Within ML-r2SCAN, Nb5IrAu4 [P4/mmm] is found to have an incompressibility of 200 GPa.

Within ML-r²SCAN+rVV10, ZnGa2TeS3 [P2/m] is found to have an incompressibility of 38.4 GPa.

Within ML-r2SCAN, Au2AlBi [R-3m] is found to have an incompressibility of 94 GPa.

CaNi5Te8As6P2 [Pc] was studied in ML-r2SCAN, where its incompressibility equals 64 GPa.

Hf6TaSn [Pm-3] was studied in ML-r2SCAN, where its incompressibility equals 117 GPa.

Within ML-r2SCAN, Mn4GeSe2 [P-3m1] is found to have an incompressibility of 22.1 GPa.

RhU2O6 [P42/mnm] was studied in ML-r2SCAN, where its incompressibility equals 199 GPa.

W4CoSi2 [Cmmm] was studied in ML-r2SCAN, where its incompressibility equals 285 GPa.

Sb10Te7Rh3Pb [P-3m1] was studied in ML-r2SCAN, where its incompressibility equals 50.3 GPa.

Within ML-r²SCAN+rVV10, Y4PdTe2Se [P2/m] is found to have an incompressibility of 69 GPa.

Mo2IrRu6W17 [P4/mmm] was studied in ML-PBEsol, where its incompressibility equals 324 GPa.

Ti4NbN5 [C2/m] was studied in ML-r2SCAN, where its incompressibility equals 299 GPa.

CaIn3Sn2 [Cmmm] was studied in ML-r2SCAN, where its incompressibility equals 43.5 GPa.

Within ML-r2SCAN, HfNi2Ir [P4/mmm] is found to have an incompressibility of 227 GPa.

Hf2PbC [P63/mmc] was studied in ML-r²SCAN+rVV10, where its incompressibility equals 140 GPa.

Within ML-r²SCAN+U, RhBiO3 [R3c] is found to have an incompressibility of 139 GPa.